Estimates for ideal, clean interfaces

crystal; functional; ideal work of separation [J/m^2]
Pnna GeAsSe (001)/Pna2₁ ZnSiN₂ (010); ML-r²SCAN+rVV10; 0.65
Fd-3m YNi2(111) on Fm-3m NdSe(100); ML-r²SCAN+rVV10; 1.87